Surrogate-model predictions for materials that may not exist:

| compound | space group | functional | result |
|---|---|---|---|
| Hf₄C₁₁WO₃₂ | P1, no. 1 | ML-HSE06 | theoretical density 3.8 g/cm3 |
| Ba₂Ag₂TeSF₂ | C2/m, no. 12 | ML-r²SCAN | me* (DOS) 0.4 m_e |
| Mn₃TiSe₆ | R3, no. 146 | ML-r²SCAN | elastic stiffness C11 107 GPa |
| Ba₄Ta₃O₁₀ | I4/mmm, no. 139 | ML-r²SCAN | elastic stiffness C66 72 GPa |
| Fe₃Bi₇O₁₃Br | F4̄3c, no. 219 | ML-r2SCAN+U | cell volume per atom 17 Å³ per atom |
| CaCu(SO3)2 | C2/c | ML-r2SCAN and HSE06 | refractive index 1.7 |
| Ba₂TaCuSn₆Pt | Pmma, no. 51 | ML-r²SCAN | minimum reflectance of the dip 50 % |
| Na₄Tl₃Ge₃O₁₂Br | P4̄3n, no. 218 | ML-r²SCAN | estimated derivative of the smallest direct gap with respect to ln V -2.9 eV |
| UTaO₄ | R3̄m, no. 166 | ML-r2SCAN+U | cell volume per atom 13 Å³ per atom |
| palladium dioxide | P3̄m1, no. 164 | ML-r2SCAN+rVV10 and r2SCAN | frequency ω of the strongest infrared-active mode 553 cm^-1 |
| SrPr₂NiO₅ | Immm, no. 71 | ML-r2SCAN+U and HSE06 | sum of infrared (IR) band intensities 7010 km/mol |
| Zn4ScSb | Fm-3m | ML-r²SCAN | interband imaginary permittivity ε″ at 1.25 eV 52 |
| B-ended aluminium diboride-structured VB₂(0001)/W(110) interface | - | ML-r2SCAN+rVV10 | interfacial distance 1.8 Å |
| NbS₂Br₂ | C2/m, no. 12 | ML-r2SCAN+rVV10 | atomisation energy per atom 4.2 eV per atom |
| ZnCo₃N₂ | P6₃/mmc, no. 194 | ML-r²SCAN | ρ × λ (best axis) 19 ×10⁻¹⁶ Ω m² |
| Al₂ZnCd₃As₁₂ | R3, no. 146 | ML-r2SCAN+rVV10 shifted to the HSE06 gap | direct absorption edge (α = 10 μm⁻¹) 2.1 eV |